Estimated by a model fitted to DFT

With ML-estimated r²SCAN, we obtain for Sn migration by the interstitial mechanism in LaAlO3 (space group R-3c) (rhombohedral, charge 0) a migration barrier of 1 eV. Calculations on diffusion of silicon-site sulfur via silicon vacancies in 4H-SiC (neutral) with surrogate r²SCAN yield a migration barrier of 5.88 eV. With ML-predicted r²SCAN, we obtain for diffusion of oxygen-site phosphorus via oxygen vacancies in rocksalt MgO (-1 charge state) a migration barrier of 5.03 eV. Calculations on Siᵢ migration in tetragonal SnO (+2 charge state) with estimated r²SCAN yield a migration barrier of 1.05 eV. Calculations on diffusion of titanium-site bismuth via titanium vacancies in hcp Ti with ML-predicted r²SCAN yield a migration barrier of 0.74 eV. With surrogate r²SCAN, we obtain for Asᵢ migration in wurtzite ZnO (+1 charge state) a migration barrier of 0.73 eV. Calculations on Si migration by the interstitial mechanism in ZrO2 (space group P42/nmc) (tetragonal, charge 0) with ML-predicted r²SCAN yield a migration barrier of 1.34 eV. Calculations on diffusion of gallium-site silicon via gallium vacancies in zincblende GaSb (neutral) with surrogate r²SCAN yield a migration barrier of 1.66 eV. With surrogate r²SCAN, we obtain for Coᵢ migration in zincblende GaP (+1 charge state) a migration barrier of 0.64 eV. With ML-estimated r²SCAN, we obtain for diffusion of silicon-site cobalt via silicon vacancies in fluorite-type NiSi₂ a migration barrier of 1.91 eV. With ML-predicted HSE, we obtain for Si migration by the vacancy mechanism in CaF2 (space group Fm-3m) (fluorite-type, on Ca's site, paired with a vacancy of Ca, charge 0) a migration barrier of 2.09 eV. Calculations on Ni migration by the interstitial mechanism in InP (space group F-43m) (zinc-blende, charge +2) with ML-predicted r²SCAN yield a migration barrier of 0.92 eV. Calculations on Coᵢ migration in zincblende CdTe (+2 charge state) with surrogate r²SCAN yield a migration barrier of 0.49 eV. With surrogate r²SCAN, we obtain for Cd migration by the vacancy mechanism in Ga2O3 (space group C2/m) (β-phase, on Ga's site, paired with a vacancy of Ga, charge -3) a migration barrier of 2.11 eV. With ML-predicted r²SCAN, we obtain for interstitial vanadium diffusion in rutile TiO₂ (+3 charge state) a migration barrier of 0.93 eV. Calculations on P migration by the interstitial mechanism in AlAs (space group F-43m) (zinc-blende, charge +3) with ML-estimated HSE yield a migration barrier of 1.4 eV. With estimated r²SCAN, we obtain for Alᵢ migration in zincblende BN (-1 charge state) a migration barrier of 2.64 eV. Calculations on diffusion of oxygen-site selenium via oxygen vacancies in hexagonal La₂O₃ (+2 charge state) with surrogate HSE yield a migration barrier of 1.76 eV. With ML-estimated HSE, we obtain for S migration by the interstitial mechanism in LiTaO3 (space group R3c) (rhombohedral, charge 0) a migration barrier of 0.89 eV. Calculations on Pᵢ migration in ordered crystalline InGaZnO₄ (+3 charge state) with surrogate r²SCAN yield a migration barrier of 1.69 eV. With ML-estimated r²SCAN, we obtain for Sᵢ migration in zincblende ZnTe (neutral) a migration barrier of 0.55 eV. Calculations on Coᵢ migration in rutile SnO₂ (neutral) with ML-estimated r²SCAN yield a migration barrier of 0.31 eV. Calculations on diffusion of oxygen-site selenium via oxygen vacancies in α-quartz GeO₂ (+2 charge state) with estimated r²SCAN yield a migration barrier of 2.91 eV. With ML-predicted r²SCAN, we obtain for Hfᵢ migration in bixbyite Y₂O₃ (+2 charge state) a migration barrier of 2.17 eV. With ML-r²SCAN, we obtain for Sr migration by the vacancy mechanism in YOF (space group R-3m) (rhombohedral, on Y's site, paired with a vacancy of Y, charge -4) a migration barrier of 2.93 eV. With ML-predicted r²SCAN, we obtain for Mn migration by the vacancy mechanism in Ge (space group Fd-3m) (diamond-cubic, on Ge's site, paired with a vacancy of Ge, charge 0) a migration barrier of 0.95 eV. With estimated r²SCAN, we obtain for Cᵢ migration in cuprite Cu₂O (+2 charge state) a migration barrier of 0.96 eV. Calculations on Gaᵢ migration in zincblende ZnSe (+1 charge state) with estimated r²SCAN yield a migration barrier of 0.91 eV. Calculations on Mnᵢ migration in corundum Al₂O₃ (+2 charge state) with estimated r²SCAN yield a migration barrier of 3.57 eV. Calculations on Scᵢ migration in α-quartz SiO₂ (+1 charge state) with estimated r²SCAN yield a migration barrier of 0.62 eV. Calculations on Beᵢ migration in garnet Y₃Al₅O₁₂ (+2 charge state) with surrogate r²SCAN yield a migration barrier of 0.86 eV. Calculations on Bi migration by the interstitial mechanism in YF3 (space group Pnma) (orthorhombic, charge -1) with ML-estimated HSE yield a migration barrier of 0.7 eV.